Machine-learning estimates for known or invented materials (not first-principles results).

According to ML-r²SCAN, La2NbO4 in P21 has a F$_{vib}$(600 K) of -86 meV per atom.
At the ML-r2SCAN+rVV10 level, Y12Tl2AsSe10 in R-3m shows a F$_{vib}$(600 K) of -189 meV per atom.
According to ML-r²SCAN, CrRh3 in P63/mmc has a F$_{vib}$(600 K) of -135 meV per atom.
According to ML-r²SCAN, strontium nitride in Ia-3, no. 206 has a F$_{vib}$(600 K) of -136 meV per atom.
At the ML-r²SCAN level, Ta$_{7}$NdCa$_{3}$O$_{22}$ in C2/m, no. 12 shows a F$_{vib}$(600 K) of -49 meV per atom.
At the ML-r2SCAN+rVV10 level, CuLaBaSe$_{2}$S in Cmcm, no. 63 shows a F$_{vib}$(600 K) of -199 meV per atom.
According to ML-r²SCAN, PaF5 in Cmc21 has a F$_{vib}$(600 K) of -123 meV per atom.
According to ML-r²SCAN, In$_{2}$Ca$_{3}$P$_{4}$ in C2/c, no. 15 has a F$_{vib}$(600 K) of -147 meV per atom.
At the ML-r²SCAN level, NiGe$_{2}$O$_{5}$ in C2/c, no. 15 shows a F$_{vib}$(600 K) of -18 meV per atom.
At the ML-r²SCAN level, YIn8Se4 in Cm shows a F$_{vib}$(600 K) of -253 meV per atom.
At the ML-r2SCAN+U level, NiFeSiO4 in Pnma shows a F$_{vib}$(600 K) of -19 meV per atom.
According to ML-r²SCAN, In$_{2}$Zr$_{2}$Cs$_{6}$Br$_{4}$O$_{7}$ in P2$_{1}$/c, no. 14 has a F$_{vib}$(600 K) of -184 meV per atom.
According to ML-r²SCAN, Ba2BiAlSe5 in Pnma has a F$_{vib}$(600 K) of -211 meV per atom.
At the ML-r²SCAN level, AlLaF$_{6}$ in P-1, no. 2 shows a F$_{vib}$(600 K) of -70 meV per atom.
According to ML-r²SCAN, WN in Cmcm has a F$_{vib}$(600 K) of -50 meV per atom.
At the ML-r²SCAN level, Zn$_{30}$CuCaO$_{32}$ in P4/mmm, no. 123 shows a F$_{vib}$(600 K) of -69 meV per atom.